(100) HgAu₉Ag₃ surface in C2/m
functional: ML-r2SCAN meta-GGA
E_ads(H) from r2SCAN: 0.1 eV

a-Ge₀.₂₄Sb₀.₁₁Te₀.₂Se₀.₄₅
functional: ML-r2SCAN meta-GGA
remark: a learned potential made the glass
static relative permittivity εr: 16